Surrogate-model predictions

We ran surrogate r2SCAN+rVV10 on P63/mmc Mg(10-10) on Fd-3m ZrMo2(111) and found that its ideal work of separation is 3.26 J/m².
We ran surrogate r2SCAN+rVV10 on P6/mmm iron monostannide (202̄1) with a Fm3̄m thorium mononitride (100) overlayer and found that its ideal work of separation is 1.94 J/m².
When Fd-3m NdPt2(100) on P4/nmm BiOF(001) is calculated with surrogate r2SCAN+rVV10 (remark: this method failed a lab check: work of separation), the ideal work of separation is 1.46 J/m².
We ran surrogate r2SCAN+rVV10 on titanium(0001) on an indium tantalate (1̄11) substrate (remark: this method failed a lab check: a work of adhesion's change between two substrates) and found that its ideal work of separation is 3.61 J/m².
We ran surrogate r2SCAN+rVV10 on Im-3m Na(100) on P6/mmm LaGa2(10-12) and found that its ideal work of separation is 1.2 J/m².
We ran surrogate r2SCAN+rVV10 on Fddd titanium digermanide (111) with a Cmc2₁ tungsten diphosphide (010) overlayer and found that its ideal work of separation is 1.92 J/m².
When Pbcn FeAl3Si2(001) on Pm-3n Nb3Sn(100) is calculated with surrogate r2SCAN+rVV10, the ideal work of separation is 3.58 J/m².
When I4/mmm lead tetrafluoride (001) with a Fm3̄m yttrium phosphide (100) overlayer is calculated with surrogate r2SCAN+rVV10 (remark: this method failed a lab check: work of separation), the ideal work of separation is 3.03 J/m².
When P63/mmc AuSn(10-10) on I4/mcm V5Si3(110) is calculated with surrogate r2SCAN+rVV10, the ideal work of separation is 2.7 J/m².
When Fm-3m CeO2(110) on Ia-3 Gd2O3(110) is calculated with surrogate r2SCAN+rVV10, the ideal work of separation is 2.45 J/m².
We ran surrogate r2SCAN+rVV10 on Fm-3m SrF2(110) on R-3m KHoS2(10-14) and found that its ideal work of separation is 0.82 J/m².
We ran surrogate r2SCAN+rVV10 on Cu3Au(111) on MoB(110) (α-MoB structure) (remark: this method has passed no lab check, and failed one on pairs that react) and found that its ideal work of separation is 3.04 J/m².
When Pm3̄m TiRu(100) with a Pm3̄m ThRh₃(111) overlayer is calculated with surrogate r2SCAN+rVV10, the ideal work of separation is 4.4 J/m².
When P4/nbm BaAl₂Te₄(100) with a Cmcm scandium monogermanide (111) overlayer is calculated with surrogate r2SCAN+rVV10 (remark: this method failed a lab check: work of separation), the ideal work of separation is 0.54 J/m².
When Fm-3m Yb(100) on C2/m TaTe2(20-1) is calculated with surrogate r2SCAN+rVV10, the ideal work of separation is 1.63 J/m².
We ran surrogate r2SCAN+rVV10 on Im3̄m niobium(111) with a Pm3̄m HfRu(111) overlayer and found that its ideal work of separation is 6.32 J/m².
When P63/mmc Cd(10-11) on P4/mmm Ba2Nb5O9(001) is calculated with surrogate r2SCAN+rVV10, the ideal work of separation is 0.99 J/m².
We ran surrogate r2SCAN+rVV10 on R3̄m NaInS₂(101̄4) with an I4̄2d copper aluminum diselenide (110) overlayer and found that its ideal work of separation is 0.6 J/m².
We ran surrogate r2SCAN+rVV10 on Cmcm nickel monoboride (111) with an Im3̄m tantalum(111) overlayer and found that its ideal work of separation is 4.87 J/m².
When cobalt aluminide (110) on a ruthenium dioxide (110) substrate is calculated with surrogate r2SCAN+rVV10 (remark: this method has passed no lab check, and failed one on pairs that react), the ideal work of separation is 3.07 J/m².
We ran surrogate r2SCAN+rVV10 on Pbam Pb3O4(100) on F-43m LiZnP(110) and found that its ideal work of separation is 1.47 J/m².
We ran surrogate r2SCAN+rVV10 on sodium(110) on an YLF(101) substrate (remark: this method failed a lab check: a work of adhesion's change between two substrates) and found that its ideal work of separation is 0.43 J/m².
When P4/mmm titanium aluminide (110) with a P4/nmm HfSiS(001) overlayer is calculated with surrogate r2SCAN+rVV10, the ideal work of separation is 1.5 J/m².
We ran surrogate r2SCAN+rVV10 on Fm3̄m lanthanum(100) with a Fm3̄m lanthanum monosulfide (100) overlayer and found that its ideal work of separation is 1.23 J/m².
We ran surrogate r2SCAN+rVV10 on P6/mmm niobium diboride (101̄1) with a Fm3̄m platinum(111) overlayer and found that its ideal work of separation is 4.03 J/m².
When Pm3̄m FeNi₃(111) with an I4/mcm Nb₅Ge₃(110) overlayer is calculated with surrogate r2SCAN+rVV10, the ideal work of separation is 4 J/m².
We ran surrogate r2SCAN+rVV10 on P2₁/m zirconium triselenide (001) with an I4/mcm Cr₅B₃(101) overlayer (remark: this method failed a lab check: work of separation) and found that its ideal work of separation is 2.4 J/m².
We ran surrogate r2SCAN+rVV10 on P42/mnm V8N(100) on Fd-3m LiZn(100) and found that its ideal work of separation is 2.67 J/m².
When Fm-3m ThN(110) on P42/mnm V8N(100) is calculated with surrogate r2SCAN+rVV10, the ideal work of separation is 3.23 J/m².
When P4₂/mnm iridium oxide (100) with a P6₃/mcm Hf₅Si₃(101̄0) overlayer is calculated with surrogate r2SCAN+rVV10, the ideal work of separation is 5.91 J/m².
We ran surrogate r2SCAN+rVV10 on P4/mbm V₃B₂(100) with a Fm3̄m copper(110) overlayer and found that its ideal work of separation is 4.26 J/m².
When Cmc2₁ Mg₂PN₃(100) with a Pnma dinickel silicide (001) overlayer is calculated with surrogate r2SCAN+rVV10 (remark: this method failed a lab check: work of separation), the ideal work of separation is 1.89 J/m².